Properties predicted by machine learning for real and hypothetical materials.

According to ML-r2SCAN with HSE06's shift, amorphous Bi68Pb19Ti13 oxide (remark: a learned potential made the glass; this method failed a lab check) has a predicted optical band gap (Tauc) of 3.07 eV.
At the ML-r2SCAN with HSE06's shift level, amorphous Si46Sr25B22Mg7 oxynitride with 20% N (remark: a learned potential made the glass; this method failed a lab check) shows a predicted optical band gap (Tauc) of 5.46 eV.